All results below come from a machine-learned surrogate that estimates what the named method would give; none is a calculation or measurement. Some random noise has been added.

With ML-r2SCAN+rVV10, the impurity-modified work of separation for the Ru(0001)/SrO(110) (rock salt structure) interface with Mg at a coverage of 0.61 ML (remark: this method failed a lab check: a work of adhesion's change between two substrates) is about 1.3 J/m2.
If you need the solute segregation energy (energy with the dopant at its preferred interface site less that with it in the semiconductor) for an interface between GdSi2 and Si(110) containing an extra Nb atom between lattice sites (remark: an idealized interface), ML-r2SCAN gives -2.5 eV.
Our ML-HSE06 estimate of the pair dissociation energy (energy needed to split the neutral pair into isolated neutral defects) for La at a site normally held by Sn directly beside Co at a site normally held by Sn in litharge-type SnO is 0.1 eV.
The ML-r2SCAN value of the interfacial dopant segregation energy for P occupying one Ge site at the boundary between Ge(001) and a film of ScCu2Ga (remark: an idealized interface) is about -1.4 eV.
For an interstitial Co atom at the interface between CaGe and Ge(110) (remark: an idealized interface), the interface segregation energy (lowest-energy interface site minus semiconductor bulk site) at the ML-r2SCAN level of theory is about -1.49 eV.
